Calculated results with some random noise added

approximate DFT-HSE06 predicts that aluminum-site calcium adjacent to aluminum-site calcium in α-Al2O3 in R-3c has a transition level below conduction band (0/-1) of 6.23 eV. approximate DFT-HSE06 predicts that magnesium-site scandium adjacent to an oxygen vacancy in B1 MgO has a transition level below conduction band (+1/0) of 1.05 eV. approximate DFT-HSE06 gives indium-site tin adjacent to an arsenic vacancy in CuAu-I ordered GaInAs2 in P-4m2 (an ordered alloy) a transition level below conduction band (+2/0) of -0.25 eV. approximate DFT-HSE06 gives a vacancy of Ga next to interstitial H in InGaZnO4 in P2/m (an ordered alloy) (remark: the host may rearrange around v_Ga–H_i(+1)) a transition level below conduction band (+1/-2) of 1.83 eV. approximate DFT-HSE06 gives silicon-site aluminum in Si2N2O in Cmc21 a transition level below conduction band (0/-1) of 5.91 eV. approximate DFT-HSE06 gives sulfur-site chlorine adjacent to hydrogen in an interstitial position in tungstenite (WS2) in P63/mmc a transition level below conduction band (0/-1) of 0.55 eV. approximate DFT-HSE06 predicts that Zr on In's site next to interstitial O in bixbyite In2O3 in Ia-3 has a transition level below conduction band (+2/+1) of 2.22 eV. approximate DFT-HSE06 predicts that a silicon vacancy in low quartz (SiO2) (remark: the host may rearrange around v_Si(-2)) has a transition level below conduction band (0/-2) of 3.45 eV. approximate DFT-HSE06 predicts that oxygen-site carbon adjacent to copper in an interstitial position in monoclinic HfO2 (remark: C_O–Cu_i(+5) may not be converged; the host may rearrange around C_O–Cu_i(+4); a level of C_O–Cu_i may be missing) has a transition level below conduction band (+5/+4) of 2.97 eV. approximate DFT-HSE06 gives oxygen-site carbon adjacent to oxygen-site carbon in ZrHfO4 in Pc (an ordered alloy) (remark: a level of C_O–C_O may be missing) a transition level below conduction band (+4/+2) of 3.37 eV. approximate DFT-HSE06 gives oxygen-site chlorine adjacent to oxygen-site chlorine in Cu2O in Pn-3m a transition level below conduction band (+1/0) of 1.06 eV.